Estimates for ideal, clean interfaces

## Li$_{2}$O(111) deposited on GeSb$_{2}$Te$_{4}$(0001)
ML-r²SCAN+rVV10 results
separation work: 0.3 J/m2

## TmAu(100) deposited on La$_{3}$TaO$_{7}$(100)
ML-r²SCAN+rVV10 results
remark: this method failed a lab check: work of separation
separation work: 1.4 J/m2

## P4/nmm PrOBr(001) on P4mm BaTiO3(110)
ML-r²SCAN+rVV10 results
separation work: 0.6 J/m2

## Ca$_{3}$WO$_{6}$(010) deposited on tetragonal BaTiO$_{3}$(110)
ML-r²SCAN+rVV10 results
separation work: 2.4 J/m2

## Pm-3m Ni3Si(110) on P4/mbm Nb3B2(100)
ML-r²SCAN+rVV10 results
separation work: 4.8 J/m2

## P212121 Rb2S5(001) on Pnnm RuSb2(101)
ML-r²SCAN+rVV10 results
separation work: 0.9 J/m2

## BP(110) deposited on Cu$_{2}$MgSiS$_{4}$(010)
ML-r²SCAN+rVV10 results
separation work: 0.6 J/m2

## Bi$_{3}$Se$_{4}$(0001) deposited on ZrS$_{2}$(0001)
ML-r²SCAN+rVV10 results
remark: this method failed a lab check: work of separation
separation work: 0.3 J/m2

## Cr$_{5}$B$_{3}$(001) deposited on Mo$_{3}$Si(100)
ML-r²SCAN+rVV10 results
separation work: 5.4 J/m2

## I4/mcm W2B(001) on I-42m Cu2CdGeSe4(001)
ML-r²SCAN+rVV10 results
remark: this method failed a lab check: work of separation
separation work: 3.1 J/m2

## YSi(010) deposited on MoN(11$\bar{2}$0)
ML-r²SCAN+rVV10 results
separation work: 2.7 J/m2

## NbC(100) deposited on Lu$_{2}$SiO$_{5}$(10$\bar{1}$)
ML-r²SCAN+rVV10 results
remark: this method failed a lab check: work of separation
separation work: 1.2 J/m2